# Neural-network predictions for possibly hypothetical materials (not calculations)

Calculations on the WSe$_2$ monolayer/Nb$_{0.5}$Zr$_{0.5}$O$_{1.64}$N$_{0.41}$ interface with ML-r²SCAN with hybrid band edges (remark: a learned potential made the glass; this method failed a lab check) yield a ΔE$_c$ (Nb$_{0.5}$Zr$_{0.5}$O$_{1.64}$N$_{0.41}$ relative to WSe$_2$) of -0.19 eV.
Calculations on the InP/Nb$_{0.9}$Hf$_{0.1}$O$_{2.45}$ interface with ML-r²SCAN with hybrid band edges (remark: a learned potential made the glass; this method failed a lab check) yield a ΔE$_c$ (Nb$_{0.9}$Hf$_{0.1}$O$_{2.45}$ relative to InP) of 1.30 eV.